compound	symmetry	functional	estimated band gap [eV]
Ca5Sb2O2	P2_1	ML-DFT (r2SCAN)	1.6